# ML estimates for materials that may not exist (not calculations)

ML-r2SCAN meta-GGA predicts that Th2GaP [Cmcm] has a modulus of elasticity in shear of 45.6 GPa. ML-r2SCAN+rVV10 with HSE06 band edges gives monolayer PdS2 on IrTe2 (remark: this method failed a lab check) an n-type SBH of 0.95 eV.